Estimates, from a fitted model

# ML-estimated total thermal conductivity [W/(m K)]; ML-estimated average volume per atom [Å³]; ML-estimated formation enthalpy [eV/atom]; ML-estimated bulk modulus [GPa]; ML-estimated melting point [K]
Be₃CrFeAs₄: 6.7, 14.6, -0.30, 92, 1431
PrSbRu: 7.4, 23, -0.79, 102, 1846
Rb(MnAs)2: 2.16, 24, -0.51, 29.4, 1299
Te₃ScGa: 1.37, 30, -0.9, 29.5, 1192
CaInSb: 1.64, 30, -0.64, 36.9, 1160
MnH₃C₂SLi₃O₄: 1.83, 11.3, -1.3, 38.7, 824
MgIn₂GeS₆: 1.47, 23, -0.9, 37.9, 1216
SrP₄O₁₁: 1.89, 13.1, -2.6, 51, 1059